Every entry in this file is a machine-learned estimate of what the listed functional would return, not a calculated or measured result. Some random noise has been added.

Applied to Al(111) on rhombohedral trifluoride-type AlF3(01-12) with an amount of S equivalent to 0.30 ML where the two meet (remark: not checked against measurements), estimated r2SCAN gives the relaxed work of separation as 0.3 J/m².
The estimated r2SCAN+rVV10 number for the relaxed separation work of TiN(001)/fluorite-type ThO2(110) with 6.0e14 atoms/cm² of O between film and substrate (remark: this method failed a lab check: a work of adhesion's change between two substrates) is 1.5 J/m2.
Method: estimated r2SCAN+rVV10; property: relaxed separation energy per unit area; structure: the Ba(110)/Zr-ended aluminium diboride-type ZrB2(0001) junction incorporating a sheet density of 2.9e14 S atoms per cm² (remark: this method has passed no lab check, and failed one on pairs that react); value: about 1.8 J/m².
Density functional theory with estimated r2SCAN+rVV10 puts the relaxed work of separation for a layer of TiN(001) on a substrate of fluorite-type ThO2(110) with B at an areal density of 11.3 nm^-2 sandwiched between them (remark: this method failed a lab check: a work of adhesion's change between two substrates) at 1.17 J/m².
The estimated r2SCAN+rVV10 value of the work of adhesion (energy per area to part the interface into relaxed surfaces, leaving the impurity where the energy is lower) for the Ag(001)/ZrO2(100) (polar orthorhombic hafnia structure) junction incorporating 0.69 ML of F (remark: this method failed a lab check: a work of adhesion's change between two substrates) is about 1.51 J/m2.
The estimated r2SCAN relaxed interfacial work of separation for W(110) on B-type pentoxide-type Nb2O5(110) with 2.0 atoms/nm² of O where the two meet (remark: not checked against measurements) is 1.2 J/m2.
The short answer is that the estimated r2SCAN relaxed work of separation (impurity left on the energetically preferred surface) for a layer of Ni(001) on a substrate of polar orthorhombic hafnia-type ZrO2(100) with O at 1/3 monolayer coverage sandwiched between them (remark: not checked against measurements) is 1.11 J/m².
For the relaxed separation energy per unit area for a film of Cd(0001) on Al-ended 211 MAX-type Ti2AlN(0001) with an amount of H equivalent to 0.43 ML at the interface (remark: this method has passed no lab check, and failed one on pairs that react), the estimated r2SCAN+rVV10 value is about 1.1 J/m2.
